Machine-learning estimates for real and hypothetical materials (not first-principles results).

With ML-HSE06 hybrid DFT, we obtain for Sn2Si5O12 (space group I-42m, tetragonal) an estimated band gap Eg of 4.85 eV.

Calculations on O at an interstitial site in GeSi8C9 (space group P63cm, hexagonal) with an ML model of the study of a defect (r2SCAN+rVV10, against HSE06's band edges) (remark: further charges may be stable) yield a defect formation energy at mid-gap under the most favorable growth conditions of 4.75 eV.

With ML-r2SCAN+rVV10, we obtain for IrSb2O5 (space group Pmmn, orthorhombic) a Drude plasma frequency of 2.08 eV.

Calculations on Cs6Cd2PoTe3S (space group P21/m) with ML-r2SCAN+rVV10 yield an effective mass (holes) of 2.44 m0.